Estimates from a network trained on simulations for possibly hypothetical materials (not first-principles results)

When Al<sub>2</sub>Pd<sub>6</sub>B (R-3m) is calculated with ML-r²SCAN, the plasma frequency is 4.13 eV.
We ran ML-HSE06 + spin-orbit coupling on the Cd<sub>0.5625</sub>Mg<sub>0.4375</sub>Se<sub>0.6875</sub>Te<sub>0.3125</sub>/In<sub>0.0625</sub>Al<sub>0.0625</sub>Ga<sub>0.875</sub>Sb heterojunction, pseudomorphic on InAs(110) (remark: this method failed a lab check) and found that its conduction band step from Cd<sub>0.5625</sub>Mg<sub>0.4375</sub>Se<sub>0.6875</sub>Te<sub>0.3125</sub> to In<sub>0.0625</sub>Al<sub>0.0625</sub>Ga<sub>0.875</sub>Sb is 0.23 eV.
When Al<sub>4</sub>SiSe<sub>4</sub> (I-4) is calculated with ML-HSEsol (remark: without LO-TO splitting), the highest-frequency Γ mode without LO–TO splitting is 463 cm⁻¹.
We ran ML-HSE06 + spin-orbit coupling on the ZnCdSe (Zn fraction 0.0625)/ZnSTe (Te fraction 0.8125) heterojunction, pseudomorphic on GaSb(001) (remark: this method failed a lab check) and found that its valence band step from ZnS<sub>0.1875</sub>Te<sub>0.8125</sub> to Zn<sub>0.0625</sub>Cd<sub>0.9375</sub>Se is -0.73 eV.
We ran ML-HSE06 on the (1 1 -1) face of Ca<sub>2</sub>(O<sub>2</sub>)F<sub>2</sub> (C2/m) (from the bulk band edges) and found that its IP is 6.25 eV.
We ran ML-r²SCAN on Ba2Au3AlGe4 (P-4m2) and found that its formation energy per atom is -0.53 eV per atom.
We ran ML-r2SCAN+rVV10 on CuC<sub>10</sub>B<sub>2</sub>H<sub>6</sub>I<sub>4</sub>Br<sub>2</sub> (P-1) and found that its effective mass of electrons is 5.5 mₑ.
When amorphous Si48Mg40Sc12 oxynitride with 14% N is calculated with ML-r²SCAN (remark: a learned potential made the glass), the ΔE<sub>f</sub> is -2.74 eV per atom.